Machine-learning estimates, not calculations

{"compound": "I4/mcm Pt3Ge(101) on Fmmm Cs2P3(001)", "method": "surrogate r2SCAN+rVV10", "remark": "this method failed a lab check: work of separation", "work of interfacial separation [J m-2]": 0.5}
{"compound": "cubic LaRu2(111) on top of hexagonal Sm(0001)", "method": "surrogate r2SCAN+rVV10", "work of interfacial separation [J m-2]": 2.5}
{"compound": "cubic RuAl(110) on top of cubic RbCaF3(110)", "method": "surrogate r2SCAN+rVV10", "remark": "this method failed a lab check: work of separation", "work of interfacial separation [J m-2]": 0.7}
{"compound": "Pm-3m ErMg(110) on Fd-3m LaRu2(100)", "method": "surrogate r2SCAN+rVV10", "work of interfacial separation [J m-2]": 3.1}
{"compound": "cubic RbGeI3(100) on top of rocksaline MgMoN2(10-12)", "method": "surrogate r2SCAN+rVV10", "work of interfacial separation [J m-2]": 0.7}
{"compound": "Cmcm La3TaO7(100) on F-43m TmNiSb(110)", "method": "surrogate r2SCAN+rVV10", "work of interfacial separation [J m-2]": 1.2}
{"compound": "rock-salt LaBi(100) on top of tetragonal MoSi2(101)", "method": "surrogate r2SCAN+rVV10", "work of interfacial separation [J m-2]": 1.6}
{"compound": "hexagonal Ho(10-10) on top of hexagonal NbSe2(0001)", "method": "surrogate r2SCAN+rVV10", "work of interfacial separation [J m-2]": 2.7}
{"compound": "rhombohedral SrSn2As2(0001) on top of C15 LuIr2(100)", "method": "surrogate r2SCAN+rVV10", "work of interfacial separation [J m-2]": 2}
{"compound": "cubic CoSi2(110) on top of hexagonal C(0001)", "method": "surrogate r2SCAN+rVV10", "work of interfacial separation [J m-2]": 0.4}
{"compound": "Pm-3m NiAl(110) on Fm-3m Rh(110)", "method": "surrogate r2SCAN+rVV10", "work of interfacial separation [J m-2]": 4.1}
{"compound": "β-YSF(0001) on top of tetragonal TlInSe2(100)", "method": "surrogate r2SCAN+rVV10", "work of interfacial separation [J m-2]": 0.4}
{"compound": "cubic Mo3Si(100) on top of monoclinic TaAs2(10-1)", "method": "surrogate r2SCAN+rVV10", "work of interfacial separation [J m-2]": 2.9}
{"compound": "cubic FeRh(111) on top of hexagonal CdSe(10-10)", "method": "surrogate r2SCAN+rVV10", "remark": "this method failed a lab check: work of separation", "work of interfacial separation [J m-2]": 1.7}
{"compound": "cubic YN(100) on top of kesterite Cu2ZnSnS4(001)", "method": "surrogate r2SCAN+rVV10", "work of interfacial separation [J m-2]": 1.3}
{"compound": "D022 NbGa3(001) on top of monoclinic PbTi3O7(001)", "method": "surrogate r2SCAN+rVV10", "remark": "this method failed a lab check: work of separation", "work of interfacial separation [J m-2]": 1.5}
{"compound": "cubic HfB12(100) on top of hexagonal ZrNi3(10-10)", "method": "surrogate r2SCAN+rVV10", "work of interfacial separation [J m-2]": 4.7}
{"compound": "fcc Cu(100) on top of tetragonal Cu2HgGeS4(110)", "method": "surrogate r2SCAN+rVV10", "remark": "this method failed a lab check: work of separation", "work of interfacial separation [J m-2]": 1.8}
{"compound": "fcc Pb(110) on top of cubic Lu2Ti2O7(110)", "method": "surrogate r2SCAN+rVV10", "remark": "this method failed a lab check: work of separation", "work of interfacial separation [J m-2]": 0.6}
{"compound": "cubic Nb3Ge(100) on top of CsCl-type NdCd(100)", "method": "surrogate r2SCAN+rVV10", "work of interfacial separation [J m-2]": 2.9}
{"compound": "orthorhombic Ag3Sn(001) on top of trigonal AgScSe2(10-12)", "method": "surrogate r2SCAN+rVV10", "remark": "this method failed a lab check: work of separation", "work of interfacial separation [J m-2]": 0.8}
{"compound": "NiAs-type RhTe(10-10) on top of rhombohedral Ni3Se2(10-11)", "method": "surrogate r2SCAN+rVV10", "work of interfacial separation [J m-2]": 0.6}
{"compound": "rutile RuO2(100) on top of α-SnWO4(010)", "method": "surrogate r2SCAN+rVV10", "remark": "this method failed a lab check: work of separation", "work of interfacial separation [J m-2]": 0.4}
{"compound": "hexagonal NbN(10-11) on top of hexagonal Pd2Ge(11-21)", "method": "surrogate r2SCAN+rVV10", "work of interfacial separation [J m-2]": 3.2}